ML estimates for known or invented materials.

When the point defect Co_Nb in GeNb2O6 (space group C2/c, #15) is calculated with an ML model of the study of a defect (r²SCAN, against HSE06's band edges, with one trapped carrier's self-interaction removed) (remark: further charges may be stable), the defect's formation energy in mid-gap, under the growth that favours it is 1.7 eV.
We ran ML-r²SCAN+rVV10 with HSE06 band edges on the point defect Se_P in Ga2Sc3P3Se12 (space group P-1, #2) (under the most favorable growth conditions for the defect) (remark: further charges may be stable) and found that its formation energy with Fermi level in mid gap is 1.4 eV.
We ran ML-r²SCAN with HSE06 band edges on a vanadium-for-silicon substitution in olivine-type Mg2SiSe4 (under the most favorable growth conditions for the defect) (remark: further charges may be stable) and found that its formation energy with Fermi level in mid gap is 0.7 eV.
We ran an ML model of the study of a defect (r²SCAN+rVV10, against HSE06's band edges) on the point defect Al_Mg in Sn2Mg2SbP3 (space group C2, #5) (remark: further charges may be stable) and found that its defect's formation energy in mid-gap, under the growth that favours it is 0.4 eV.
We ran ML-r²SCAN+rVV10 with HSE06 band edges on In vacancy in AgInSe2 (space group I-42d) (in the growth that favours it most) (remark: further charges may be stable) and found that its formation energy with Fermi level in mid gap is 2.1 eV.
We ran ML-r²SCAN with HSE06 band edges on the point defect P_S in NbDySr2S6 (space group P21/c, #14) (under the most favorable growth conditions for the defect) (remark: further charges may be stable) and found that its formation energy with Fermi level in mid gap is 1.7 eV.
We ran ML-r²SCAN with HSE06 band edges on Tm on Sr's site in SrZnAsF (space group P4/nmm) (in the growth that favours it most) (remark: further charges may be stable) and found that its formation energy with Fermi level in mid gap is 0.8 eV.
When the point defect I_O in leiteite zinc metaarsenite (under the most favorable growth conditions for the defect) is calculated with ML-r²SCAN+rVV10 with HSE06 band edges (remark: further charges may be stable), the formation energy with Fermi level in mid gap is 2.1 eV.
When the point defect Li_i in Ta3LuO9 (space group P21/m, #11) is calculated with an ML model of the study of a defect (r²SCAN, against HSE06's band edges) (remark: further charges may be stable), the defect's formation energy in mid-gap, under the growth that favours it is -1.6 eV.
When the point defect Ni_i in HgAg2GeTe2S2 (space group C2, #5) is calculated with an ML model of the study of a defect (r²SCAN+rVV10, against HSE06's band edges) (remark: further charges may be stable), the defect's formation energy in mid-gap, under the growth that favours it is 1.3 eV.
When the point defect Li_i in orthorhombic tritantalum pentanitride is calculated with an ML model of the study of a defect (r²SCAN, against HSE06's band edges) (remark: further charges may be stable), the defect's formation energy in mid-gap, under the growth that favours it is -0.4 eV.
We ran ML-r²SCAN+rVV10 with HSE06 band edges on Ba vacancy in BaO (space group Cmcm) (in the growth that favours it most) (remark: further charges may be stable) and found that its formation energy with Fermi level in mid gap is 0.2 eV.
When Se vacancy in Mg2CdTe2Se (space group Cmc21) (in the growth that favours it most) is calculated with ML-r²SCAN+rVV10 with HSE06 band edges (remark: further charges may be stable), the formation energy with Fermi level in mid gap is 1.8 eV.
We ran ML-r²SCAN+rVV10 with HSE06 band edges on the point defect F_Se in Cd4Te3Se (space group P-43m, #215) (under the most favorable growth conditions for the defect) (remark: further charges may be stable) and found that its formation energy with Fermi level in mid gap is 1.0 eV.
We ran an ML model of the study of a defect (r²SCAN, against HSE06's band edges) on the point defect Li_i in NbTaO4 (space group C2/m, #12) (remark: further charges may be stable) and found that its defect's formation energy in mid-gap, under the growth that favours it is 1.0 eV.
When the point defect F_O in Mg2BaO3 (space group P-3m1, #164) (under the most favorable growth conditions for the defect) is calculated with ML-r²SCAN with HSE06 band edges (remark: further charges may be stable), the formation energy with Fermi level in mid gap is -0.9 eV.